Rough figures, taken from calculations and perturbed at random

## wurtzite GaN (space group P63mc), C on Ga's site next to Li on Ga's site
approximate HSE06 results
remark: the host may rearrange around C_Ga–Li_Ga(+2)
pairing energy (C$_{Ga}^{2+}$ + Li$_{Ga}^{0}$ ⇌ (C$_{Ga}$–Li$_{Ga}$)$^{2+}$, positive means attraction): 1.39 eV

## α-aluminum(III) oxide (space group No. 167), Mg$_{Al}$–C$_{Al}$
approximate HSE06 results
remark: C_Al–Mg_Al(-6) can rearrange into a lower defect; C_Al–Mg_Al(-6) has rearranged away from the named sites; the host may rearrange around C_Al–Mg_Al(-6); some electrons of C_Al–Mg_Al(-6) may be the host's own; C_Al–Mg_Al(-6) may not be converged; the host may rearrange around C_Al(-3)
pairing energy (C$_{Al}^{3-}$ + Mg$_{Al}^{-}$ + 2 e⁻ ⇌ (C$_{Al}$–Mg$_{Al}$)$^{6-}$, positive means attraction): -0.59 eV

## polar orthorhombic hafnium(IV) oxide (space group No. 29), Sr$_{Hf}$–Sr$_{Hf}$
approximate HSE06 results
pairing energy (Sr$_{Hf}^{2-}$ + Sr$_{Hf}^{0}$ ⇌ (Sr$_{Hf}$–Sr$_{Hf}$)$^{2-}$, positive means attraction): 0.82 eV

## monoclinic ZrO2 (space group P21/c), La on Zr's site next to Ta on Zr's site
approximate HSE06 results
remark: the host may rearrange around La_Zr–Ta_Zr(+2)
(2+/+) CTL above the VBM: 0.87 eV

## β-trisilicon tetranitride (space group No. 176), V$_{N}$–Si$_{N}$
approximate HSE06 results
pairing energy (Si$_{N}^{2+}$ + V$_{N}^{+}$ ⇌ (Si$_{N}$–V$_{N}$)$^{3+}$, positive means attraction): 0.23 eV

## cubic Sc2O3 (space group Ia-3), Zr on Sc's site next to a vacancy of O
approximate HSE06 results
(3+/2+) CTL above the VBM: 3.05 eV

## hexagonal La2O3 (space group P-3m1), F on O's site next to N on O's site
approximate HSE06 results
remark: F_O–N_O(+2) has rearranged away from the named sites; the host may rearrange around F_O–N_O(+2); F_O–N_O(+1) is lower with its parts further apart
(2+/+) CTL above the VBM: 1.95 eV

## h-BN (space group P63/mmc), Mg on B's site next to O on N's site
approximate HSE06 results
(0/−) CTL above the VBM: 4.93 eV